A fitted model's guesses for real and hypothetical materials:

[ML-HSE06 hybrid DFT] beta-barium tetraborate(001) slab, from the bulk band edges: electron affinity = -0.60 eV
[ML-HSE06 hybrid DFT] AuInGa4Te8(001) slab [P-42m], from the bulk band edges: electron affinity = 4.36 eV
[ML-r2SCAN meta-GGA] SmCuO2 [R-3m], (01-15) surface, from the bulk band edges (remark: 4f levels left out): electron affinity = 2.00 eV
[ML-HSE06 hybrid DFT] Y3Ga5HfO14 [P321], (10-10) surface, from the bulk band edges: electron affinity = 3.04 eV
[ML-HSE06 hybrid DFT] CdCN2 [R-3m], (0001) surface, from the bulk band edges: electron affinity = 2.41 eV
[ML-r2SCAN meta-GGA] LuScO3 [R-3], (10-11) surface, from the bulk band edges: electron affinity = 0.82 eV
[ML-HSE06 hybrid DFT] NO(AsO4) [P212121], (001) surface, from the bulk band edges: electron affinity = 6.18 eV
[ML-HSE06 hybrid DFT] TaCrFe2O8(101) slab [I-4], from the bulk band edges: electron affinity = 5.98 eV